# Machine-learning estimates for possibly hypothetical materials

Within ML-HSE06 with spin–orbit coupling, Al0.0625Ga0.9375As0.3125P0.6875/AlP, pseudomorphic on GaAs(001) (remark: this method failed a lab check) is found to have a ΔE_v (Al0.0625Ga0.9375As0.3125P0.6875 relative to AlP) of 0.7 eV.

AlAs0.9375P0.0625/Al0.3125Ga0.6875P0.625Sb0.375 on InP(001) was studied in ML-HSE06 with spin–orbit coupling (remark: this method failed a lab check), where its ΔE_v (AlAs0.9375P0.0625 relative to Al0.3125Ga0.6875P0.625Sb0.375) equals -0.6 eV.

InAs0.1875P0.8125/ZnS0.0625Se0.9375 on GaAs(001) was studied in ML-HSE06 with spin–orbit coupling (remark: this method failed a lab check), where its ΔE_v (InAs0.1875P0.8125 relative to ZnS0.0625Se0.9375) equals 0.7 eV.

Within ML-HSE06 with spin–orbit coupling, In0.6875Ga0.3125As/GaSb, pseudomorphic on GaSb(110) (remark: this method failed a lab check) is found to have a ΔE_v (In0.6875Ga0.3125As relative to GaSb) of -0.5 eV.

Within ML-HSE06 with spin–orbit coupling, In0.25Al0.25Ga0.5As/Al0.9375Ga0.0625As0.3125P0.6875, pseudomorphic on GaAs(001) (remark: this method failed a lab check) is found to have a ΔE_v (In0.25Al0.25Ga0.5As relative to Al0.9375Ga0.0625As0.3125P0.6875) of 0.7 eV.

Within ML-HSE06 with spin–orbit coupling, ZnSe0.6875Te0.3125/In0.25Al0.75As, pseudomorphic on InP(001) (remark: this method failed a lab check) is found to have a ΔE_v (ZnSe0.6875Te0.3125 relative to In0.25Al0.75As) of -0.1 eV.

Within ML-HSE06 with spin–orbit coupling, Zn0.1875Cd0.8125Se/InAs, pseudomorphic on GaSb(110) (remark: this method failed a lab check) is found to have a ΔE_v (Zn0.1875Cd0.8125Se relative to InAs) of -0.8 eV.

Within ML-HSE06 with spin–orbit coupling, AlP0.25Sb0.75/InAs0.75Sb0.25, pseudomorphic on InP(110) (remark: this method failed a lab check) is found to have a ΔE_v (AlP0.25Sb0.75 relative to InAs0.75Sb0.25) of -0.4 eV.

GaAs/Si0.1875Ge0.6875Sn0.125, pseudomorphic on GaAs(110) was studied in ML-HSE06 with spin–orbit coupling (remark: this method failed a lab check), where its ΔE_v (GaAs relative to Si0.1875Ge0.6875Sn0.125) equals -0.7 eV.

Within ML-HSE06 with spin–orbit coupling, Al0.9375Ga0.0625As0.4375Sb0.5625/In0.9375Ga0.0625As, pseudomorphic on InAs(001) (remark: this method failed a lab check) is found to have a ΔE_v (Al0.9375Ga0.0625As0.4375Sb0.5625 relative to In0.9375Ga0.0625As) of 0.1 eV.

Within ML-HSE06 with spin–orbit coupling, In0.625Al0.1875Ga0.1875As/In0.1875Al0.8125As0.1875P0.8125, pseudomorphic on GaAs(001) (remark: this method failed a lab check) is found to have a ΔE_v (In0.625Al0.1875Ga0.1875As relative to In0.1875Al0.8125As0.1875P0.8125) of 0.9 eV.

Within ML-HSE06 with spin–orbit coupling, Si0.71875Ge0.28125/Si0.8125Ge0.1875 on Ge0.875Sn0.125(001) (remark: this method failed a lab check) is found to have a ΔE_v (Si0.71875Ge0.28125 relative to Si0.8125Ge0.1875) of 0.0 eV.

Within ML-HSE06 with spin–orbit coupling, InP/In0.75Ga0.25P, pseudomorphic on Al0.4375Ga0.5625As(110) (remark: this method failed a lab check) is found to have a ΔE_v (InP relative to In0.75Ga0.25P) of 0.1 eV.

Within ML-HSE06 with spin–orbit coupling, InAs/In0.375Al0.625As, pseudomorphic on GaSb(001) (remark: this method failed a lab check) is found to have a ΔE_v (InAs relative to In0.375Al0.625As) of 0.1 eV.

Within ML-HSE06 with spin–orbit coupling, In0.25Ga0.75As0.3125Sb0.6875/In0.8125Al0.1875As, pseudomorphic on In0.375Al0.625As(001) (remark: this method failed a lab check) is found to have a ΔE_v (In0.25Ga0.75As0.3125Sb0.6875 relative to In0.8125Al0.1875As) of 0.7 eV.

Si0.09375Ge0.8125Sn0.09375/Si0.3125Ge0.6875, pseudomorphic on GaAs(001) was studied in ML-HSE06 with spin–orbit coupling (remark: this method failed a lab check), where its ΔE_v (Si0.09375Ge0.8125Sn0.09375 relative to Si0.3125Ge0.6875) equals 0.4 eV.